Surrogate-model predictions

[surrogate r²SCAN+rVV10] Fm-3m Ag(100) on Pnnm RuSb2(101) (remark: this method failed a lab check: work of separation): W_sep = 1.86 J/m^2
[surrogate r²SCAN+rVV10] film of NbIr₃(110) on ScGe(111): W_sep = 4.14 J/m^2
[surrogate r²SCAN+rVV10] P4/mmm FePt(100) on Fm-3m MgS(100) (remark: this method failed a lab check: work of separation): W_sep = 1.47 J/m^2
[surrogate r²SCAN+rVV10] I4/mmm Y2BiO2(103) on Cmmm Ta5B6(111): W_sep = 2.28 J/m^2
[surrogate r²SCAN+rVV10] film of Nb₂O₅(111) on RbTmO₂(101̄4): W_sep = 1.26 J/m^2
[surrogate r²SCAN+rVV10] Pm-3m Ti3AlN(100) on I4/mmm Pt2Si(101): W_sep = 3.36 J/m^2
[surrogate r²SCAN+rVV10] Ga(010)/tungsten carbide-structured TaN(101̄0) (remark: this method has passed no lab check, and failed one on pairs that react): W_sep = 1.39 J/m^2
[surrogate r²SCAN+rVV10] P4/nmm Bi2OS2(001) on R-3m KPrS2(10-14): W_sep = 0.4 J/m^2
[surrogate r²SCAN+rVV10] film of HfTe₃(001) on Zr₃Te(100): W_sep = 2.08 J/m^2
[surrogate r²SCAN+rVV10] Pm-3m LaPb3(110) on Fm-3m ZrC(100): W_sep = 1.58 J/m^2
[surrogate r²SCAN+rVV10] Cmcm Nb2B3(010) on P21/c HfO2(11-1) (remark: this method failed a lab check: work of separation): W_sep = 2.13 J/m^2
[surrogate r²SCAN+rVV10] film of Ba₂MgWO₆(110) on Co₃O₄(110): W_sep = 1.56 J/m^2
[surrogate r²SCAN+rVV10] film of YPt₂(110) on CoS₂(100): W_sep = 2.27 J/m^2
[surrogate r²SCAN+rVV10] film of Au(110) on CaCd₂Sb₂(011̄1) (remark: this method failed a lab check: work of separation): W_sep = 1.53 J/m^2
[surrogate r²SCAN+rVV10] film of Tm(101̄1) on ThNiSn(110) (remark: this method failed a lab check: work of separation): W_sep = 2.43 J/m^2
[surrogate r²SCAN+rVV10] I4/m Hf5Te4(110) on P6/mmm YB2(11-20): W_sep = 1.65 J/m^2